Q: What does ML-r²SCAN give for CeP2 (P21/c)?
A: The stiffness matrix element C66 is 54.7 GPa.

Task: estimate the ML-r²SCAN result for Zn5AuTe (P4/mmm, no. 123).
Answer: stiffness matrix element C66 10.2 GPa

Q: What does ML-r²SCAN give for double perovskite strontium yttrium tantalate?
A: The stiffness matrix element C66 is 92.0 GPa.

Task: estimate the ML-r²SCAN result for SrMg2CrN4 (Pmn21, no. 31).
Answer: stiffness matrix element C66 46.8 GPa

Q: What does ML-r2SCAN+rVV10 give for Y10H26O6P2Sn (P-1, no. 2)?
A: The stiffness matrix element C66 is 34.8 GPa.

Task: estimate the ML-r²SCAN result for Co2Ni5Ir2 (P-1, no. 2).
Answer: stiffness matrix element C66 126.2 GPa

Task: estimate the ML-r²SCAN result for rubidium scandium double tungstate (RbScW2O8) (C2/c, no. 15).
Answer: stiffness matrix element C66 37.9 GPa

Task: estimate the ML-r²SCAN result for VCo4Ni2Mo6Rh2 (P1).
Answer: stiffness matrix element C66 124.8 GPa

Task: estimate the ML-r²SCAN result for Na13LiCrNi6Au (C222, no. 21).
Answer: stiffness matrix element C66 11.8 GPa

Task: estimate the ML-r²SCAN result for Ag2Se (P212121).
Answer: stiffness matrix element C66 17.6 GPa

Task: estimate the ML-r²SCAN result for La2AuSn8 (P1).
Answer: stiffness matrix element C66 26.6 GPa

Task: estimate the ML-r²SCAN result for Y5Si2Bi2 (Cmce, no. 64).
Answer: stiffness matrix element C66 31.3 GPa

Q: What does ML-r²SCAN give for Sr5Ac4MnO13 (P-1, no. 2)?
A: The stiffness matrix element C66 is 47.1 GPa.

Task: estimate the ML-r²SCAN result for La4Y3Si8NiIr2Rh4 (Amm2).
Answer: stiffness matrix element C66 90.2 GPa

Task: estimate the ML-r2SCAN+U result for MnH2P2O7 (C2/c).
Answer: stiffness matrix element C66 35.3 GPa

Task: estimate the ML-r²SCAN result for LaRh2Ge2 (Cm, no. 8).
Answer: stiffness matrix element C66 62.4 GPa